Estimated by a model fitted to DFT

Task: estimate the surrogate r2SCAN+rVV10 result for Fm-3m CeO2(111) on P21/c LaVO4(010).
Answer: work of separation 0.81 J/m²

Q: What does surrogate r2SCAN+rVV10 give for a B2 VTc (110)/tetragonal K2UO4 (001) junction (remark: this method failed a lab check: work of separation)?
A: The work of separation is 1.03 J/m².

Task: estimate the surrogate r2SCAN+rVV10 result for P3221 SiO2(10-11) on R-3m NaYS2(10-11).
Answer: work of separation 1.31 J/m²

Task: estimate the surrogate r2SCAN+rVV10 result for a hexagonal Zr (0001)/cubic LaPd3 (100) junction.
Answer: work of separation 4.24 J/m²

Task: estimate the surrogate r2SCAN+rVV10 result for a cubic Mo3Si (111)/hexagonal Na3As (0001) junction (remark: this method failed a lab check: work of separation).
Answer: work of separation 1.48 J/m²

Q: What does surrogate r2SCAN+rVV10 give for I4/mcm Ta2B(101) on I4/mmm TiAl3(001)?
A: The work of separation is 4.22 J/m².

Q: What does surrogate r2SCAN+rVV10 give for a hexagonal Ti3Se4 (10-10)/cubic Ir (111) junction?
A: The work of separation is 2.48 J/m².

Q: What does surrogate r2SCAN+rVV10 give for a tetragonal FePt (001)/hexagonal Ti2InN (0001) junction?
A: The work of separation is 5.54 J/m².

Task: estimate the surrogate r2SCAN+rVV10 result for Fm-3m Pt(111) on P63/m Nb3S4(10-10).
Answer: work of separation 2.34 J/m²

Task: estimate the surrogate r2SCAN+rVV10 result for a rhombohedral B13C2 (0001)/tetragonal Pt3Ge (101) junction.
Answer: work of separation 4.12 J/m²

Q: What does surrogate r2SCAN+rVV10 give for a Heusler Co2MnGe (100)/L12 VRh3 (100) junction?
A: The work of separation is 5.03 J/m².

Q: What does surrogate r2SCAN+rVV10 give for a β-Mo2N (100)/rock-salt InTe (111) junction?
A: The work of separation is 1.63 J/m².

Task: estimate the surrogate r2SCAN+rVV10 result for a cubic LaSe (100)/hexagonal AuSn (10-11) junction.
Answer: work of separation 1.68 J/m²

Q: What does surrogate r2SCAN+rVV10 give for a NaCl-type ThGe (100)/tetragonal Cu2WS4 (001) junction (remark: this method failed a lab check: work of separation)?
A: The work of separation is 0.62 J/m².

Task: estimate the surrogate r2SCAN+rVV10 result for an orthorhombic IrGe (101)/hexagonal Tc (0001) junction.
Answer: work of separation 3.91 J/m²

Task: estimate the surrogate r2SCAN+rVV10 result for a hexagonal Y5Ge3 (0001)/hexagonal CaAgAs (10-10) junction (remark: this method failed a lab check: work of separation).
Answer: work of separation 2.24 J/m²